Output of a DFT surrogate (not calculations)

With ML-r2SCAN+rVV10, we obtain for Au9Ag5Se15 (space group P1) an ε2^inter(0.5 eV) of 15.6.

Calculations on LuPS (space group Pnma) with ML-DFT (r2SCAN) yield an ε2^inter(0.5 eV) of 4.39.

With ML-DFT (r2SCAN), we obtain for Co10In3Zr15B7 (space group R3m) an ε2^inter(0.5 eV) of 53.

With ML-r2SCAN+rVV10, we obtain for Lu2LaSrSe4 (space group P2/m) an ε2^inter(0.5 eV) of 16.6.

With ML-DFT (r2SCAN), we obtain for Sn2NbZr3N2 (space group P3m1) an ε2^inter(0.5 eV) of 56.

Calculations on GdNi2In (space group P63/mmc) with ML-DFT (r2SCAN) yield an ε2^inter(0.5 eV) of 63.

Calculations on BaAg2Si2 (space group Cmcm) with ML-DFT (r2SCAN) yield an ε2^inter(0.5 eV) of 32.6.

With ML-DFT (r2SCAN), we obtain for Au6RhGa2Ba5 (space group Pmmm) an ε2^inter(0.5 eV) of 51.

Calculations on Ti3TaAl2 (space group P-6m2) with ML-DFT (r2SCAN) yield an ε2^inter(0.5 eV) of 54.

Calculations on GaInSr2 (space group Fm-3m) with ML-DFT (r2SCAN) yield an ε2^inter(0.5 eV) of 28.6.

With ML-DFT (r2SCAN), we obtain for AgFe2LaGe (space group P4/nmm) an ε2^inter(0.5 eV) of 52.

With ML-DFT (r2SCAN), we obtain for CoFeBiSc (space group P4mm) an ε2^inter(0.5 eV) of 35.5.

With ML-DFT (r2SCAN), we obtain for Pd6V2Nb (space group C2/m) an ε2^inter(0.5 eV) of 86.

Calculations on BeCo5Ti2B2 (space group P4/mbm) with ML-DFT (r2SCAN) yield an ε2^inter(0.5 eV) of 30.5.

Calculations on SnAu3Ag4 (space group Immm) with ML-DFT (r2SCAN) yield an ε2^inter(0.5 eV) of 92.

Calculations on MnW3Zr2 (space group P63/mmc) with ML-DFT (r2SCAN) yield an ε2^inter(0.5 eV) of 69.

With ML-DFT (r2SCAN), we obtain for MnCaAs (space group Pmna) an ε2^inter(0.5 eV) of 7.6.

Calculations on CScV2O8 (space group P-3m1) with ML-DFT (r2SCAN) yield an ε2^inter(0.5 eV) of 2.31.

Calculations on Ag5La2 (space group Ibam) with ML-DFT (r2SCAN) yield an ε2^inter(0.5 eV) of 86.

Calculations on RuSc4Ge3 (space group Pmm2) with ML-DFT (r2SCAN) yield an ε2^inter(0.5 eV) of 50.

Calculations on Ti5CaS8 (space group C2/m) with ML-DFT (r2SCAN) yield an ε2^inter(0.5 eV) of 27.5.

With ML-r2SCAN+rVV10, we obtain for SiGeTe3 (space group P-31m) an ε2^inter(0.5 eV) of 10.1.

With ML-DFT (r2SCAN), we obtain for Ge8InB4 (space group Pm-3m) an ε2^inter(0.5 eV) of 49.

Calculations on CaMgPd (space group P-62m) with ML-DFT (r2SCAN) yield an ε2^inter(0.5 eV) of 70.

Calculations on Pt2Ca2Ge3 (space group Cmcm) with ML-DFT (r2SCAN) yield an ε2^inter(0.5 eV) of 26.9.

With ML-DFT (r2SCAN), we obtain for Rh24Pt3Ni16Y9La2 (space group P4/mmm) an ε2^inter(0.5 eV) of 88.

Calculations on Ca6RuGa2 (space group P-62m) with ML-DFT (r2SCAN) yield an ε2^inter(0.5 eV) of 52.

With ML-DFT (r2SCAN), we obtain for Zn11MgLa (space group C2/m) an ε2^inter(0.5 eV) of 70.

With ML-DFT (r2SCAN), we obtain for PaMgBa2O6 (space group Fm-3m) an ε2^inter(0.5 eV) of 5.9.

Calculations on Rh3SnAg2 (space group Cmmm) with ML-DFT (r2SCAN) yield an ε2^inter(0.5 eV) of 58.

Calculations on Ti3C (space group Pnnm) with ML-DFT (r2SCAN) yield an ε2^inter(0.5 eV) of 54.

Calculations on Nb3GaBi5 (space group P6/mmm) with ML-r2SCAN+rVV10 yield an ε2^inter(0.5 eV) of 49.